# Output of a DFT surrogate for possibly hypothetical materials (not calculations)

Fe₂Ru₂Si₂Y in C2 was studied in ML-r2SCAN, where its resistivity × MFP along the best axis equals 21 ×10⁻¹⁶ Ω m².